Estimated by a model fitted to DFT

Calculations on an Al_Si-Au_Si pair in 4H-silicon carbide in P63mc with ML-estimated DFT-HSE06 yield an association energy for n-type limit, EF = Ec (positive = bound) of -1 eV.
With surrogate DFT-HSE06, we obtain for a Cr_i-Na_i pair in m-hafnium oxide an association energy for neutral pair from neutral constituents (positive = bound) of 1.15 eV.